Machine-learning estimates, not calculations

Task: estimate the estimated r2SCAN+rVV10 result for I4/mmm In(110) on P42/mnm MnF2(101) (remark: this method failed a lab check: work of separation).
Answer: work of separation 0.46 J/m²

Q: What does estimated r2SCAN+rVV10 give for the cubic NiMnSb(100)/tetragonal tungsten monoboride (001) interface?
A: The work of separation is 3.4 J/m².

Q: What does estimated r2SCAN+rVV10 give for the cubic Co₂MnSi(111)/orthorhombic hafnium pentatelluride (010) interface?
A: The work of separation is 1.89 J/m².

Task: estimate the estimated r2SCAN+rVV10 result for the orthorhombic Zr₂Se(100)/cubic Sr₃SnO(110) interface.
Answer: work of separation 0.81 J/m²

Q: What does estimated r2SCAN+rVV10 give for the MAX-phase Zr₂InN(0001)/cubic gallium arsenide (110) interface (remark: this method failed a lab check: work of separation)?
A: The work of separation is 2.86 J/m².

Q: What does estimated r2SCAN+rVV10 give for P-3m1 Ta2C(0001) on P-3m1 Ti2O(01-11)?
A: The work of separation is 4.31 J/m².

Task: estimate the estimated r2SCAN+rVV10 result for P63/mmc NiSb(0001) on Fm-3m Pd(100).
Answer: work of separation 3.68 J/m²

Task: estimate the estimated r2SCAN+rVV10 result for Fd-3m C(100) on R-3c NaNO3(10-14).
Answer: work of separation 0.39 J/m²

Task: estimate the estimated r2SCAN+rVV10 result for the tetragonal Mo₃B₂(110)/hcp osmium(101̄1) interface.
Answer: work of separation 6.68 J/m²

Q: What does estimated r2SCAN+rVV10 give for the bcc potassium(111)/hexagonal LaGa₂(0001) interface?
A: The work of separation is 1.33 J/m².

Q: What does estimated r2SCAN+rVV10 give for the tetragonal Cu₂ZnSiTe₄(110)/rutile cobalt(II) fluoride (101) interface?
A: The work of separation is 0.46 J/m².

Q: What does estimated r2SCAN+rVV10 give for the hexagonal palladium monotelluride (101̄0)/hexagonal molybdenum disulfide (0001) interface (remark: this method failed a lab check: work of separation)?
A: The work of separation is 0.28 J/m².

Task: estimate the estimated r2SCAN+rVV10 result for Pnma PtSi(101) on Fm-3m Li2S(111) (remark: this method failed a lab check: work of separation).
Answer: work of separation 0.81 J/m²

Q: What does estimated r2SCAN+rVV10 give for 6H SiC(10-10) on Pmc21 AlGaN2(010) [wurtzite (10-10)]?
A: The work of separation is 4.29 J/m².

Task: estimate the estimated r2SCAN+rVV10 result for the hexagonal ruthenium(101̄1)/body-centered tetragonal indium(110) interface.
Answer: work of separation 3.02 J/m²

Task: estimate the estimated r2SCAN+rVV10 result for the cubic LaRu₂(111)/L12 HfIr₃(111) interface.
Answer: work of separation 3.9 J/m²

Q: What does estimated r2SCAN+rVV10 give for the orthorhombic Ir₂Si(001)/CsCl-type thallium chloride (100) interface (remark: this method failed a lab check: work of separation)?
A: The work of separation is 0.95 J/m².

Task: estimate the estimated r2SCAN+rVV10 result for Rh(111) on HfN(110) (rock salt structure) (remark: this method has passed no lab check, and failed one on pairs that react).
Answer: work of separation 4.48 J/m²

Task: estimate the estimated r2SCAN+rVV10 result for the hexagonal niobium disilicide (101̄0)/cubic potassium hexachloroplatinate (100) interface (remark: this method failed a lab check: work of separation).
Answer: work of separation 1.39 J/m²

Q: What does estimated r2SCAN+rVV10 give for the rhombohedral MgPSe₃(0001)/hexagonal ScAl₃C₃(0001) interface?
A: The work of separation is 1.29 J/m².

Task: estimate the estimated r2SCAN+rVV10 result for I4/m Hf5Te4(110) on I4/mcm Ir3Si(001).
Answer: work of separation 2.91 J/m²

Task: estimate the estimated r2SCAN+rVV10 result for the tetragonal tantalum phosphide (103)/scheelite-type SrZnF₄(112) interface (remark: this method failed a lab check: work of separation).
Answer: work of separation 0.82 J/m²

Task: estimate the estimated r2SCAN+rVV10 result for the cubic HfRu(111)/tetragonal NbPd₃(101) interface.
Answer: work of separation 5.3 J/m²

Q: What does estimated r2SCAN+rVV10 give for the hexagonal beryllium(0001)/trigonal germanium dioxide (101̄0) interface (remark: this method failed a lab check: work of separation)?
A: The work of separation is 2.63 J/m².